At the ML-r2SCAN meta-GGA level, Ti2ZnIn [I4/mmm] shows a minimum Drude plasma frequency over polarization directions of 2.2 eV.

At the ML-r2SCAN meta-GGA level, W2V3Ge [P63/mmc] shows a minimum Drude plasma frequency over polarization directions of 3.1 eV.

According to ML-r2SCAN meta-GGA, Ga14Co14CuPd [P42/mnm] has a minimum Drude plasma frequency over polarization directions of 2.9 eV.

According to ML-r2SCAN meta-GGA, VSiRhIr [Pmmm] has a minimum Drude plasma frequency over polarization directions of 3.5 eV.

According to ML-r2SCAN+rVV10, Sr4FeCo3Sn8 [P-3m1] has a minimum Drude plasma frequency over polarization directions of 1.3 eV.

According to ML-r2SCAN meta-GGA, Nd2Ga6Co7Ge2 [P6/mmm] has a minimum Drude plasma frequency over polarization directions of 1.9 eV.

According to ML-r2SCAN meta-GGA, Pd5Ga2Ge [Pbam] has a minimum Drude plasma frequency over polarization directions of 3.8 eV.

According to ML-r2SCAN meta-GGA, Ca2Rh17 [R-3m] has a minimum Drude plasma frequency over polarization directions of 3.6 eV.